Estimates from a network trained on simulations for possibly hypothetical materials (not first-principles results).

When Cmcm AgCuS(010) on F-43m AlAs(100), fit 2 is calculated with ML-r²SCAN+rVV10 (remark: this method failed a lab check), the work of separation is 1.40 J/m².
We ran ML-r²SCAN+rVV10 with HSE06 band edges on Pb<sub>Se</sub> in PbGe<sub>3</sub>Se<sub>4</sub> [Pmn2<sub>1</sub>] (in the growth that favours it most) (remark: further charges may be stable) and found that its formation energy with Fermi level in mid gap is 2.24 eV.
When ZrAl2P4O15 [P-1] is calculated with ML-r2SCAN meta-GGA, the shear modulus is 64 GPa.
We ran ML-r²SCAN+rVV10 on Cu<sub>3</sub>TaTe<sub>4</sub> [Pnnm] (temperature: 300) and found that its mean lattice thermal conductivity with one isotope of each element at 300 K by the Boltzmann equation in r2SCAN is 3.24 W/(m K).